Estimates for ideal, clean interfaces

According to ML-predicted r2SCAN+rVV10, praseodymium oxytelluride (101) grown on barium trisulfide (101) has a work of separation of 0.8 J/m².
According to ML-predicted r2SCAN+rVV10, praseodymium oxysulfide (0001) grown on zinc selenide (111)B has a work of separation of 0.9 J/m².
At the ML-predicted r2SCAN+rVV10 level, cobalt monosilicide (111) grown on YAg(111) shows a work of separation of 3.2 J/m².
At the ML-predicted r2SCAN+rVV10 level, NdMg2(100) grown on YGe3(010) shows a work of separation of 2.7 J/m².
At the ML-predicted r2SCAN+rVV10 level, cubic lanthanum(100) grown on magnesium chloride (0001) (remark: this method failed a lab check: work of separation) shows a work of separation of 0.3 J/m².
At the ML-predicted r2SCAN+rVV10 level, ruthenium(0001) grown on CsHgF3(100) (remark: this method failed a lab check: work of separation) shows a work of separation of 2 J/m².
According to ML-predicted r2SCAN+rVV10, cobalt distannide (110) grown on yttrium platinum antimonide (110) (remark: this method failed a lab check: work of separation) has a work of separation of 1.7 J/m².
At the ML-predicted r2SCAN+rVV10 level, TaMoN(001) grown on lutetium tantalate (010) (remark: this method failed a lab check: work of separation) shows a work of separation of 1 J/m².
According to ML-predicted r2SCAN+rVV10, Ca3SiO(001) grown on aluminum phosphide (110) has a work of separation of 1.2 J/m².
At the ML-predicted r2SCAN+rVV10 level, V3Ge(100) grown on zinc antimonate (100) (remark: this method failed a lab check: work of separation) shows a work of separation of 4.4 J/m².
According to ML-predicted r2SCAN+rVV10, the interface between strontium(001) and tugarinovite-structured molybdenum dioxide (−101) (remark: this method has passed no lab check, and failed one on pairs that react) has a work of separation of 2.2 J/m².
At the ML-predicted r2SCAN+rVV10 level, Pt3Si(11-1) grown on niobium gallium carbide (0001) shows a work of separation of 5.3 J/m².
According to ML-predicted r2SCAN+rVV10, AlO2H(100) grown on boron arsenate (100) has a work of separation of 0.5 J/m².
At the ML-predicted r2SCAN+rVV10 level, manganese(II) fluoride (101) grown on tellurium dioxide (101) shows a work of separation of 0.6 J/m².
At the ML-predicted r2SCAN+rVV10 level, I41/a SrMoO4(101) on R-3c Ga2O3(01-12) shows a work of separation of 1 J/m².
At the ML-predicted r2SCAN+rVV10 level, Fm-3m NbC(100) on Pm-3m RuAl(110) shows a work of separation of 3.2 J/m².